1. triclinic Cs$_4$PbO$_4$ (No. 2): ML-r²SCAN mean phonon frequency 166 cm-1
2. Ba6ScAl(BO3)6 (R-3), at 300 K: ML-r²SCAN four phonon percent of heat carrying phonons scattering 4.95
3. tetragonal FeSc$_8$Sn$_2$S$_2$ (No. 119): ML-r²SCAN magnetic moment 0.006 μB/atom
4. hexagonal NiPdGe (No. 194): ML-r²SCAN resistivity times mean free path along best axis 10.1 ×10⁻¹⁶ Ω m²